Estimates for ideal, clean interfaces

ML-predicted r2SCAN+rVV10 predicts that Pm-3m RuAl(100) on I-42d MgGeP2(101) (remark: this method failed a lab check: work of separation) has a work of separation of 4.48 J/m².

ML-predicted r2SCAN+rVV10 predicts that Bi(01-15)/Ba2TiSi2O8(100) (remark: this method failed a lab check: work of separation) has a work of separation of 0.39 J/m².

ML-predicted r2SCAN+rVV10 predicts that P42/mnm RuO2(110) on F-43m ScNiSb(100) (remark: this method failed a lab check: work of separation) has a work of separation of 2.71 J/m².

ML-predicted r2SCAN+rVV10 gives Ga(010) on Ti-ended TiB2(0001) (aluminium diboride structure) (remark: this method has passed no lab check, and failed one on pairs that react) a work of separation of 4.01 J/m².

ML-predicted r2SCAN+rVV10 predicts that MgAu(110)/fcc Co(111) has a work of separation of 2.71 J/m².

ML-predicted r2SCAN+rVV10 gives Mo5Si3(100)/Y2Ge2O7(001) (remark: this method failed a lab check: work of separation) a work of separation of 1.55 J/m².

ML-predicted r2SCAN+rVV10 gives B13C2(01-12)/Cr3C2(001) a work of separation of 5.33 J/m².

ML-predicted r2SCAN+rVV10 predicts that ZrSi2(010)/Cr5B3(001) has a work of separation of 6.29 J/m².